Al2Ca3 in P4/nmm by ML-r2SCAN meta-GGA -> shear modulus 21.0 GPa
Mo3B2 in P4/mbm by ML-r2SCAN+rVV10 -> shear modulus 190 GPa
Ir5Sc3Ga2 in R-3m by ML-r2SCAN meta-GGA -> shear modulus 96 GPa
tetragonal GaHf<sub>6</sub>InV<sub>4</sub> in P4/mmm by ML-r2SCAN meta-GGA -> shear modulus 59 GPa
rhombohedral Mo<sub>6</sub>O<sub>12</sub>Zn in R-3 by ML-r2SCAN meta-GGA -> shear modulus 72 GPa
orthorhombic Li<sub>8</sub>N<sub>16</sub>SbU<sub>7</sub> in Pna2<sub>1</sub> by ML-r2SCAN meta-GGA -> shear modulus 64 GPa
Ti2Tc2C3 in C2/m by ML-r2SCAN meta-GGA -> shear modulus 142 GPa
P3NdO in Pm-3m by ML-r2SCAN+rVV10 -> shear modulus 43.5 GPa
hexagonal B<sub>2</sub>SmTc<sub>3</sub> in P6/mmm by ML-r2SCAN meta-GGA -> shear modulus 83 GPa
orthorhombic GaMnS<sub>4</sub>Sc in Pnma by ML-r2SCAN+rVV10 -> shear modulus 34.2 GPa
rhombohedral Co<sub>3</sub>O<sub>4</sub>S<sub>8</sub>Ta<sub>6</sub> in R3m by ML-r2SCAN+rVV10 -> shear modulus 52 GPa
orthorhombic Rh<sub>3</sub>Te in Cmmm by ML-r2SCAN meta-GGA -> shear modulus 66 GPa